{"formula": "amorphous Si61H39 oxynitride with 46% N", "xc": "ML-r²SCAN", "remark": "a learned potential made the glass", "ε(0)": 5.60}